Surrogate-model predictions

Q: What does ML-estimated r2SCAN+rVV10 give for a film of F-43m InSb(111)A on Fm-3m Na2Te(111)?
A: The interface separation energy is 0.46 J/m².

Task: estimate the ML-estimated r2SCAN+rVV10 result for a film of Cmcm ScGe2(010) on Im-3m Li(100).
Answer: interface separation energy 2.34 J/m²

Q: What does ML-estimated r2SCAN+rVV10 give for a film of Fm-3m Ni(100) on P-3m1 TiTe2(0001)?
A: The interface separation energy is 1.69 J/m².

Task: estimate the ML-estimated r2SCAN+rVV10 result for a film of C2/m TaTe2(20-1) on Im-3m Ta(110).
Answer: interface separation energy 1.93 J/m²

Q: What does ML-estimated r2SCAN+rVV10 give for a film of P6_3/mcm Zr5Al3C(10-10) on R-3m LiPb(11-20)?
A: The interface separation energy is 1.7 J/m².

Q: What does ML-estimated r2SCAN+rVV10 give for a film of Pnma MoO3(100) on Fd-3m La2Sn2O7(100)?
A: The interface separation energy is 0.79 J/m².

Task: estimate the ML-estimated r2SCAN+rVV10 result for a film of Pm-3m FeRh(100) on Fd-3m YPt2(110).
Answer: interface separation energy 3.56 J/m²

Task: estimate the ML-estimated r2SCAN+rVV10 result for a film of Pm-3m ZrRh3(100) on R-3c LaAlO3(01-12) (remark: this method failed a lab check: work of separation).
Answer: interface separation energy 1.83 J/m²

Task: estimate the ML-estimated r2SCAN+rVV10 result for a film of R-3m LiPb(10-11) on Pm-3m Ba3SnO(110).
Answer: interface separation energy 0.89 J/m²

Task: estimate the ML-estimated r2SCAN+rVV10 result for Pm-3m LuPd(110) on Cmcm LaRh(010).
Answer: interface separation energy 1.82 J/m²

Q: What does ML-estimated r2SCAN+rVV10 give for a film of Cmcm TaB(001) on P-3m1 AgScSe2(10-12) (remark: this method failed a lab check: work of separation)?
A: The interface separation energy is 2.07 J/m².

Q: What does ML-estimated r2SCAN+rVV10 give for a film of Pm-3m ScAl3(110) on I4_1md NbP(101)?
A: The interface separation energy is 2.63 J/m².